ML estimates for possibly hypothetical materials (not simulated directly):

1. crystalline TiLaN₂ gate electrode on a-HfO₂: ML-r2SCAN (remark: a learned potential made the glass; this method failed a lab check) effective work function 3.42 eV
2. largely disordered Ag₃Ru gate electrode on a-HfSiO₄, interfacial oxygen 7 nm⁻²: ML-r2SCAN (remark: a learned potential made the glass; this method failed a lab check) effective work function 6.07 eV
3. Pt₃Pd gate electrode on a-SiO₂: ML-r2SCAN (remark: a learned potential made the glass; this method failed a lab check) effective work function 5.02 eV
4. LaMn gate electrode on a-HfSiO₄: ML-r2SCAN (remark: a learned potential made the glass; this method failed a lab check) effective work function 3.69 eV
5. Ta₃Ni gate electrode on a-ZrO₂, interfacial oxygen 2 nm⁻²: ML-r2SCAN (remark: a learned potential made the glass; this method failed a lab check) effective work function 3.91 eV
6. SnZr on amorphous ZrO2: ML-r2SCAN (remark: a learned potential made the glass; this method failed a lab check) effective work function 3.78 eV
7. crystalline Nb₃LaN₄ gate electrode on a-Al₂O₃: ML-r2SCAN (remark: a learned potential made the glass; this method failed a lab check) effective work function 3.68 eV
8. crystalline TaTiN₂ gate electrode on a-HfSiO₄, interfacial oxygen 7 nm⁻²: ML-r2SCAN (remark: a learned potential made the glass; this method failed a lab check) effective work function 5.63 eV
9. Hf3Pt on amorphous SiO2: ML-r2SCAN (remark: a learned potential made the glass; this method failed a lab check) effective work function 3.71 eV
10. IrRh gate electrode on a-SiO₂: ML-r2SCAN (remark: a learned potential made the glass; this method failed a lab check) effective work function 4.72 eV
11. Cd3Ag on amorphous SiO2: ML-r2SCAN (remark: a learned potential made the glass; this method failed a lab check) effective work function 3.89 eV
12. largely disordered LaMo on amorphous Al2O3 with 2 O/nm² between them: ML-r2SCAN (remark: a learned potential made the glass; this method failed a lab check) effective work function 3.05 eV
13. Mo₃Sn gate electrode on a-HfO₂, interfacial oxygen 7 nm⁻²: ML-r2SCAN (remark: a learned potential made the glass; this method failed a lab check) effective work function 4.59 eV
14. Be₃Ta gate electrode on a-ZrO₂: ML-r2SCAN (remark: a learned potential made the glass; this method failed a lab check) effective work function 3.81 eV
15. Ru3Cr on amorphous HfO2: ML-r2SCAN (remark: a learned potential made the glass; this method failed a lab check) effective work function 4.25 eV
16. Cd₃Ir gate electrode on a-Al₂O₃: ML-r2SCAN (remark: a learned potential made the glass; this method failed a lab check) effective work function 3.85 eV